Machine-learning estimates, not calculations

## polar orthorhombic HfO2, nearest-neighbour configuration of the Zr_Hf substitutional defect and Ca occupying one Hf site
surrogate HSE06 results
binding energy in the neutral charge state: 0.07 eV

## C [Fd-3m], Cu substituting for C immediately neighbouring H at an interstitial site
ML-predicted HSE06 results
binding energy (positive if they attract) (Fermi level at the conduction band's bottom): 0.81 eV

## β-Ga2O3, Na_i defect and the Se_O substitutional defect side by side
ML-estimated HSE06 results
binding energy (positive if they attract) (Se_O(0) + Na_i(+1) → Se_O–Na_i(+1)): 0.08 eV

## α-Al2O3, nearest-neighbor pair of a Li_i interstitial and Cd substituting for Al
ML-predicted HSE06 results
complex binding energy for total charge +2: -0.04 eV

## zinc-blende CdTe, O_Te-O_Te complex
ML-estimated HSE06 results
energy gain upon O_Te(0) + O_Te(0) → O_Te–O_Te(0): 0.16 eV

## zinc-blende SiGe [F-43m], complex of Sn replacing a Ge atom and a vacancy on the Ge site, an ordered alloy
ML-estimated HSE06 results
pair binding energy for a Fermi level at the conduction band's bottom: 0.47 eV

## monoclinic ZrO2 [P21/c], Ba occupying one Zr site adjacent to an interstitial K atom
ML-estimated HSE06 results
binding energy with pair and constituents neutral: 3.96 eV

## wurtzite GaN, Cu interstitial beside Y substituting for Ga
ML-predicted HSE06 results
binding energy (positive if they attract) (Y_Ga(0) + Cu_i(-1) → Y_Ga–Cu_i(-1)): 0.43 eV

## zinc-blende ZnS, single Zn interstitial in the first coordination shell of one Hf atom in place of a host Zn atom
surrogate HSE06 results
Fermi-level-dependent binding energy at the conduction band's bottom: 0.92 eV

## hafnon, HfSiO4, P on Si's site next to interstitial Be
ML-estimated HSE06 results
binding energy for E_F pinned at the conduction band's bottom: 0.62 eV

## bixbyite In2O3 [Ia-3], substitutional Ti on the In site next to one Cd atom in place of a host In atom
ML-predicted HSE06 results
binding energy in the neutral charge state: 2.43 eV

## zinc-blende GaAs, Te at a site normally held by As in the first coordination shell of Sr occupying one Ga site
ML-predicted HSE06 results
pair binding energy at total charge 0: 0.43 eV

## rhombohedral LaAlO3, complex of Sc on the La sublattice and Ta at a site normally held by Al at nearest-neighbour separation
surrogate HSE06 results
binding energy of the complex formed via Sc_La(0) + Ta_Al(+1) → Sc_La–Ta_Al(+1): 0.26 eV

## α-quartz SiO2, Ga in place of one O atom next to a Ge_Si substitution
ML-HSE06 results
energy lowering upon pairing, Ga_O(+2) + Ge_Si(0) → Ga_O–Ge_Si(+2): 1.55 eV

## bulk 2H-MoS2, Al on the Mo site next to interstitial N
surrogate HSE06 results
fixed-charge binding energy for Al_Mo(-2) + N_i(0) → Al_Mo–N_i(-2): 1.46 eV

## β-Si3N4, Y occupying one Si site and a single Hf atom replacing Si on neighbouring sites
ML-HSE06 results
fixed-charge binding energy (q = +1): 0.39 eV

## rutile GeO2 [P42/mnm], interstitial Be paired with interstitial Be
ML-predicted HSE06 results
fixed-charge binding energy for Be_i(+2) + Be_i(+2) + 2 e⁻ → Be_i–Be_i(+2): -0.02 eV

## silicon, Ge at a site normally held by Si as a nearest neighbour of a single Nb atom replacing Si
ML-HSE06 results
binding energy (positive if they attract) (Fermi level at mid-gap): 0.13 eV

## Hf0.5Zr0.5O2 in hafnia's polar orthorhombic form, with Hf and Zr in alternate (001) planes, Zn occupying one Hf site and the V_Zr defect on neighbouring sites
ML-HSE06 results
binding energy at E_F = mid-gap: -0.77 eV

## zinc-blende InP, nearest-neighbor pair of a Mn_i interstitial and a H interstitial
surrogate HSE06 results
binding energy (positive if they attract) (H_i(+1) + Mn_i(0) → H_i–Mn_i(+1)): 0.72 eV

## wurtzite ZnO [P63mc], complex of F at an O site and a Cr atom at an interstitial site
estimated HSE06 results
complex binding energy with E_F at mid-gap: -0.74 eV

## zinc-blende ZnSe, W on Zn's site next to interstitial Li
estimated HSE06 results
complex binding energy for total charge -1: 0.69 eV

## 4H-SiC, one Sn atom in place of a host C atom adjacent to substitutional Sn on the C site
ML-estimated HSE06 results
binding energy of the pair in charge state 0: -0.48 eV

## zinc-blende AlAs, Ti on Al's site next to interstitial C
estimated HSE06 results
reaction energy gain for Ti_Al(+1) + C_i(0) → Ti_Al–C_i(+1): 0.57 eV